ScTi$_{2}$NbC$_{4}$ [P2/m, monoclinic] | ML-DFT-r2SCAN | estimated bandgap energy 0.00 eV
BaNbZnGaO$_{6}$ [Fm$\bar{3}$m, cubic], neutral V$_{\mathrm{Ga}}$, in the gallium-rich limit | ML-DFT-r2SCAN | defect formation enthalpy ΔH$_{f}$ 8.53 eV
ZrTi$_{2}$Pd$_{9}$ [P4/mmm, tetragonal] | ML-DFT-r2SCAN | K$_{0}$ 193 GPa
SiTe$_{2}$(110) slab [Pnnm, orthorhombic] | ML-DFT-r2SCAN | E$_{vac}$ − E$_{F}$ 4.90 eV
YGaGe$_{2}$ [P4/mmm, tetragonal], Ge–Y antisite pair, charge: 0 | ML-DFT-r2SCAN | formation energy of a close antisite pair 2.28 eV
Ti$_{3}$SiO$_{8}$ [C222, orthorhombic], Nb$_{\mathrm{Ti}}$ | ML-DD-RSH-CAM (remark: further charges may be stable) | trap level E$_{t}$ − E$_{v}$ (+1/0) 4.48 eV
MnC8 [P6/mmm, #191] | ML-DFT-r2SCAN | K$_{0}$ 191 GPa
melt-quenched amorphous Si–Al–O–N (21.5 at.% Si, 16.9 at.% Al, 48 at.% O and 13.6 at.% N) | ML-DFT-r2SCAN (remark: a learned potential made the glass) | ΔE$_{f}$ -2.52 eV/atom
Tl$_{3}$IrF$_{6}$ [Immm, orthorhombic] | ML-DFT-r2SCAN | K$_{0}$ 28.2 GPa
FeCuB [Pnma, orthorhombic] | ML-DFT-r2SCAN | estimated bandgap energy 0.00 eV
I4/mmm Bi$_{2}$O$_{2}$Se(103)/P$\bar{4}$m2 HgCdTe$_{2}$(001) [zincblende (100)] junction | ML-r²SCAN+rVV10 with HSE06 band edges | valence band step from HgCdTe$_{2}$ to Bi$_{2}$O$_{2}$Se -0.75 eV
LaTmO$_{2}$(CN$_{2}$) [P3m1, trigonal] | ML-DFT-r2SCAN | static dielectric constant 12.5
interface of In$_{0.4375}$Ga$_{0.5625}$Sb with AlAs$_{0.125}$Sb$_{0.875}$ grown on GaSb(001) | ML-HSE06 + spin-orbit coupling (remark: this method failed a lab check) | valence band step from AlAs$_{0.125}$Sb$_{0.875}$ to In$_{0.4375}$Ga$_{0.5625}$Sb 0.65 eV
Y$_{3}$Si$_{5}$/AlN(10$\bar{1}$0) | ML-DFT-r2SCAN | specific interfacial energy 1.46 J/m²
Fm$\bar{3}$m SrF$_{2}$(111)/P$\bar{3}$m1 SrMg$_{2}$N$_{2}$(0001) junction, lattice match 3 | ML-r²SCAN+rVV10 with HSE06 band edges | valence band step from SrMg$_{2}$N$_{2}$ to SrF$_{2}$ -6.17 eV
PtAs2 [Pa-3], C on As's site | ML-DFT-HSE06 (remark: further charges may be stable) | trap level E$_{t}$ − E$_{v}$ (0/-1) 0.03 eV